Within ML-r²SCAN, monoclinic Ca2Ge2H4CN10 in P2_1/c, #14 is found to have an elastic constant C44 of 34.2 GPa.
orthorhombic ThSn9 in Fmm2, #42 was studied in ML-r²SCAN, where its ε_2^inter(5 eV) equals 4.40.
Within ML-r²SCAN, monoclinic Ti6Mn12BiAs2C9O6 in C2/m, #12 is found to have an electrical resistivity times electron mean free path (ρ·λ) for transport along the best axis of 25.1 ×10⁻¹⁶ Ω m².
orthorhombic Ce3HfTe11Pd in Pmm2, #25 was studied in ML-r²SCAN+rVV10, where its Fermi-level DOS including spin-orbit effects equals 0.440 per eV per atom.
A vanadium substitutional on Al in chalcopyrite GaAlP2 was studied in ML-DD-RSH-CAM (remark: further charges may be stable), where its E_c − ε(+/0) equals 2.11 eV.
A Cr substitutional on Bi (Cr_Bi) in alpha-BiNbO4 was studied in ML-r²SCAN, against HSE06's band edges, where its trap depth of the deepest defect level, relative to the nearest band edge equals 1.83 eV.
orthorhombic Cu3Sn5 in Cmmm, #65 was studied in ML-r²SCAN, where its volume-normalized absorption cross section of a small nanosphere in water (400–700 nm) equals 8.08 μm²/μm³.
Within ML-r²SCAN+rVV10 shifted to the HSE06 gap, K6SiMoI2O7 in P63/mmc is found to have a birefringence at 589 nm of 0.045.
triclinic Be8H8Cl2N4Pd in P-1, #2 was studied in ML-r²SCAN+rVV10 shifted to the HSE06 gap, where its predicted excess of the optical onset over the energy gap equals 0.313 eV.
Within ML-r²SCAN, rhombohedral Hf4Os3Zn in R-3m, #166 is found to have a Fermi-level DOS including spin-orbit effects of 0.194 per eV per atom.
Pb3Al10GeO20 in P63/mmc was studied in ML-r²SCAN with spin–orbit coupling, where its r2SCAN band gap with spin-orbit coupling equals 3.77 eV.
Within ML-r²SCAN, orthorhombic GaFeAl in Amm2, #38 is found to have an electrical resistivity times electron mean free path (ρ·λ) for transport along the best axis of 42.9 ×10⁻¹⁶ Ω m².
Within ML-r²SCAN, Ti4Ga2O in Fd-3m is found to have an ε_2^inter(0.5 eV) of 59.
Within ML-r²SCAN, Co3O2(BO3) in P21/c is found to have a predicted dE_g^dir/d ln V of 0.54 eV.
Within ML-HSE, orthorhombic GaPdNbO6 in Pna2_1, #33 is found to have a V/N of 10.5 A^3/atom.
Within ML-r²SCAN, orthorhombic YMgFe6B4 in Pmm2, #25 is found to have a bulk modulus of 156 GPa.
Within ML-r²SCAN, Y6CSe3S2 in Cm is found to have a density of states at the Fermi level of 0.347 per eV per atom.
Within ML-r²SCAN, tetragonal V3Ru2In in P4/mbm, #127 is found to have a Pugh's ratio B/G of 2.11.
orthorhombic CdTa2O6 in Pnma, #62 was studied in ML-HSE, where its predicted smallest direct band-gap energy E_g,dir equals 4.72 eV.
Within ML-r²SCAN, cubic La2Co6Zn in Im-3m, #229 is found to have a magnetization M of 0.855 Bohr magnetons per atom.
tetragonal ZrAg4Au3 in I4/mmm, #139 was studied in ML-r²SCAN, where its ε_2^inter(1.25 eV) equals 34.2.
cubic Cu2ZnGe in Fm-3m, #225 was studied in ML-r²SCAN, where its highest magnetic moment on any atom equals 0.243 μ_B.
Within ML-r²SCAN with HSE06 band edges, a Li substitutional on Be (Li_Be) in tetragonal Cu2BeSiSe4 in I-42m, #121 (defect formation energy minimized over growth conditions) (remark: further charges may be stable) is found to have a formation energy in the -1 charge state with the Fermi level at the valence band maximum of 0.45 eV.
Within ML-r²SCAN, Y2(SO3)3 in P-1 is found to have a predicted smallest direct band-gap energy E_g,dir of 4.51 eV.